Estimated by a model fitted to DFT

estimated r²SCAN+rVV10 run on LiGa(111) [Fd-3m]/HfGe2(010) [Cmcm] finished: ideal work of separation (W_sep) = 1.43 J m-2
estimated r²SCAN+rVV10 run on Fm-3m ScAs(100) on Pm-3m LaMg(100) finished: ideal work of separation (W_sep) = 1.63 J m-2
estimated r²SCAN+rVV10 run on Co2FeAl(110) [Fm-3m]/K2Te(110) [Fm-3m] (remark: this method failed a lab check: work of separation) finished: ideal work of separation (W_sep) = 0.91 J m-2
estimated r²SCAN+rVV10 run on Ti(0001) [P6_3/mmc]/Ge(110) [Fd-3m] (remark: this method failed a lab check: work of separation) finished: ideal work of separation (W_sep) = 3.3 J m-2
estimated r²SCAN+rVV10 run on Y3Ge5(001) [Fdd2]/ZrSe3(001) [P2_1/m] (remark: this method failed a lab check: work of separation) finished: ideal work of separation (W_sep) = 0.44 J m-2
estimated r²SCAN+rVV10 run on P-3m1 HfTe2(0001) on I4/mcm Hf2Si(001) finished: ideal work of separation (W_sep) = 1.8 J m-2
estimated r²SCAN+rVV10 run on LiI(110) [Fm-3m]/CaMg2Sb2(0001) [P-3m1] finished: ideal work of separation (W_sep) = 0.39 J m-2
estimated r²SCAN+rVV10 run on TaN(10-10) [P-6m2]/NbB2(11-20) [P6/mmm] finished: ideal work of separation (W_sep) = 2.25 J m-2
estimated r²SCAN+rVV10 run on LaTe(100) [Fm-3m]/V3Ge(110) [Pm-3n] finished: ideal work of separation (W_sep) = 2.08 J m-2
estimated r²SCAN+rVV10 run on Bi2Ru2O7(111) [Fd-3m]/InN(0001)B [P6_3mc] (remark: this method failed a lab check: work of separation) finished: ideal work of separation (W_sep) = 2.44 J m-2
estimated r²SCAN+rVV10 run on Fm-3m ScSb(100) on P63/mmc Ti(10-11) finished: ideal work of separation (W_sep) = 2.64 J m-2
estimated r²SCAN+rVV10 run on CuS2(100) [Pa-3]/SnTe(100) [Fm-3m] (remark: this method failed a lab check: work of separation) finished: ideal work of separation (W_sep) = 0.43 J m-2
estimated r²SCAN+rVV10 run on ZrH2(101) [I4/mmm]/PdSb2(100) [Pa-3] finished: ideal work of separation (W_sep) = 1.45 J m-2
estimated r²SCAN+rVV10 run on NiTe2(0001) [P-3m1]/TaB(010) [Cmcm] finished: ideal work of separation (W_sep) = 3.01 J m-2
estimated r²SCAN+rVV10 run on Al(111) on HfSiO4(100) (zircon structure) (remark: this method failed a lab check: a work of adhesion's change between two substrates) finished: separation work = 0.77 J m-2
estimated r²SCAN+rVV10 run on Pd4S(001) [P-42_1c]/Rb2Te(111) [Fm-3m] (remark: this method failed a lab check: work of separation) finished: ideal work of separation (W_sep) = 1.04 J m-2
estimated r²SCAN+rVV10 run on Cu3Sn(001) [Pmmn]/Ni2In3(01-11) [P-3m1] finished: ideal work of separation (W_sep) = 1.77 J m-2
estimated r²SCAN+rVV10 run on PbTe(100) [Fm-3m]/K2S3(010) [Cmc2_1] finished: ideal work of separation (W_sep) = 0.39 J m-2
estimated r²SCAN+rVV10 run on C(100) [Fd-3m]/KTaO3(100) [Pm-3m] finished: ideal work of separation (W_sep) = 0.99 J m-2
estimated r²SCAN+rVV10 run on NbB(010) [Cmcm]/KCl(100) [Fm-3m] (remark: this method failed a lab check: work of separation) finished: ideal work of separation (W_sep) = 0.38 J m-2
estimated r²SCAN+rVV10 run on ZrTe(10-10) [P-6m2]/CdSnAs2(110) [I-42d] (remark: this method failed a lab check: work of separation) finished: ideal work of separation (W_sep) = 0.28 J m-2
estimated r²SCAN+rVV10 run on CoGe2(201) [Cmce]/CaSnO3(100) [Pnma] (remark: this method failed a lab check: work of separation) finished: ideal work of separation (W_sep) = 1.33 J m-2
estimated r²SCAN+rVV10 run on LaSn3(111) [Pm-3m]/Mg(0001) [P6_3/mmc] finished: ideal work of separation (W_sep) = 1.32 J m-2
estimated r²SCAN+rVV10 run on Pm-3m SrMg(111) on R-3m Ba3As2O8(0001) (remark: this method failed a lab check: work of separation) finished: ideal work of separation (W_sep) = 1.03 J m-2